A fitted model's guesses (not first-principles results):

SrIn2O4 (space group Pnma), interstitial H by ML-HSE (remark: further charges may be stable) -> transition level above valence band (+1/0) 3.47 eV
triclinic MoSrOP₂ (space group #1), O antisite on the P site (O_P) by ML-r2SCAN with HSE06 band edges (remark: further charges may be stable) -> transition level above valence band (+1/0) 0.59 eV
cubic IrBiS (space group #198), P atom occupying a S lattice site (P_S) by ML-r2SCAN with HSE06 band edges (remark: further charges may be stable) -> transition level above valence band (+1/0) 0.23 eV
rhombohedral zinc hexafluorogermanate (space group #148), Co atom occupying a Ge lattice site (Co_Ge) by ML-HSE (remark: further charges may be stable) -> transition level above valence band (+1/0) 0.59 eV